# Neural-network predictions

## Pm2Se3 in No. 62, interstitial Pm diffusion, ion charge: 1, path: the easiest
ML-HSE06 on a learned potential's paths results
barrier height for migration: 1.29 eV

## IrMg4O6 in No. 167, Va_O migration, path: the easiest
ML-r²SCAN on a learned potential's paths results
barrier height for migration: 1.35 eV

## strontium sulfide in No. 62, Va_S migration, ion charge: -2, path: the easiest
ML-r²SCAN+rVV10 on a learned potential's paths results
barrier height for migration: 1.42 eV

## ordered CdSe0.875S0.125 in No. 216, Va_Cd migration, ion charge: 2, path: the easiest
ML-r²SCAN on a learned potential's paths results
barrier height for migration: 0.91 eV